Estimates, from a fitted model

For each compound: ML-estimated lattice parameter [Å]; ML-estimated polycrystalline bulk modulus [gigapascals]; ML-estimated thermal conductivity [W m⁻¹ K⁻¹]; ML-estimated melting temperature [K]
LaRh3B0.85Si0.15 (space group Pm-3m): 4.35, 170, 16.9, 1747
tetragonal BaOs2P2 (space group I4/mmm): 3.95, 90, 16.2, 2020
tetragonal PrFe0.33Ru0.67AsO (space group P4/nmm): 4.05, 110, 2.76, 1797
tetragonal HoBa2As2Se2O4 (space group I4/mmm): 4.95, 52, 1.38, 1384
tetragonal Ta2In3S2N5 (space group I4/mmm): 3.98, 150, 4.37, 1641
rhombohedral Ti2Co3S2 (space group R-3m): 6.7, 150, 3.76, 1587
Tb3.29CoMg1.71 (space group F-43m): 14.0, 51, 1.02, 969
cubic As7Ni3 (space group Im-3m): 7.3, 120, 26.3, 1088
Ge0.44Sn0.56Te (space group Fm-3m): 6.4, 37, 1.37, 873
tetragonal BaFCl0.84Br0.16 (space group P4/nmm): 4.55, 45, 1.58, 1258
cubic KNaCu2F6 (space group Pm-3m): 6.02, 53, 2.12, 1055
cubic NbAl2MoO7 (space group Fd-3m): 6.8, 200, 3.56, 1830
tetragonal RbFe2P2 (space group I4/mmm): 3.71, 50, 5.4, 1442
trigonal GaBH5C5AsCl6 (space group P3c1): 12.2, 9, 1.45, 415
cubic SnCd6P4Cl6 (space group P2_13): 10.1, 42, 0.95, 911
K2NaIn0.96Pr0.04F6 (space group Fm-3m): 9.3, 39, 2.25, 1344
rhombohedral Cr7O10 (space group R32): 5.14, 230, 14.2, 2485
tetragonal RbIrF4 (space group I4_1/a): 7.9, 42, 1.63, 888
tetragonal EuZn0.3Pt0.7Sb (space group I4_1md): 7.0, 71, 3.35, 1509
cubic Cu2V3Bi3O12 (space group Ia-3d): 9.6, 69, 1.46, 1306
tetragonal HfB2Au (space group P4/nmm): 3.35, 220, 31.6, 2177
tetragonal Cr0.69Au4.31 (space group I4/m): 7.1, 140, 29.5, 1159
hexagonal B2Mo0.44W0.56 (space group P6_3/mmc): 3.01, 310, 48.3, 2450
tetragonal CeZn2Ge2 (space group I4/mmm): 4.23, 78, 13.0, 1302